Estimates from a network trained on simulations (not calculations):

BiTiSe2 [P2/c]
functional: ML-r2SCAN meta-GGA
ΔH_f: -0.91 eV/atom

Pa2Sn4O9 (protactinium tin oxide) [I4/m]
functional: ML-r2SCAN meta-GGA
ΔH_f: -2.47 eV/atom

Zn4P6S18 [C2/m]
functional: ML-r2SCAN+rVV10
ΔH_f: -0.41 eV/atom

Cs2HgSnS4 [P-1]
functional: ML-r2SCAN+rVV10
ΔH_f: -0.92 eV/atom